| Crystal | Symmetry | Case | Theory | Result |
|---|---|---|---|---|
| (111)-oriented cubic Ti3Ge surface | Pm-3m | - | ML-r2SCAN meta-GGA | surface energy 1.77 J/m² |
| Co | P63/mmc | dilute Ru solute | ML-r2SCAN meta-GGA | heat of solution from its element 0.67 eV |